These calculated values have been blurred a little, so none is exact

crystal & symmetry & system & theory & remark & result \\
\hline
monoclinic hafnium dioxide & - & N atom occupying an O lattice site (NO) & approximate HSE & N_O(+5) may not be converged & transition level above valence band (+5/+4) 0.5 eV \\
3C-SiC & F-43m & C on Si's site next to a vacancy of Si & approximate HSE & C_Si–v_Si(+1) can rearrange into a lower defect; C_Si–v_Si can rearrange into a lower defect & transition level above valence band (+1/0) 0.87 eV \\
α-quartz silicon dioxide & - & Na–Ge defect pair ($\mathrm{Na_{i}}$–$\mathrm{Ge_{Si}}$) & approximate HSE & the host may rearrange around Ge_Si–Na_i(-1) & transition level above valence band (+1/-1) 5.43 eV \\
α-aluminium oxide & - & Si–C defect pair (SiAl–CO) & approximate HSE & - & transition level above valence band (+1/0) 3.18 eV \\
wurtzite aluminum nitride & P6$_3$mc & Si–B defect pair (SiAl–BAl) & approximate HSE & - & transition level above valence band (+2/+1) 0.02 eV \\
monoclinic zirconium oxide & P2$_1$/c & N–Ge defect pair (NO–GeZr) & approximate HSE & - & transition level above valence band (+1/-1) 2.41 eV \\
β-silicon nitride & - & H–Ge defect pair ($\mathrm{H_{i}}$–$\mathrm{Ge_{Si}}$) & approximate HSE & - & transition level above valence band (+1/-1) 3.59 eV \\